Estimated by a model fitted to DFT

Q: What does surrogate hybrid DFT (HSE06) give for a defect pair of As replacing O and Cu replacing Al in rhombohedral LaAlO3 in R-3c, #167?
A: The binding energy Eb for n-type limit, EF = Ec (positive means attraction) is 0.1 eV.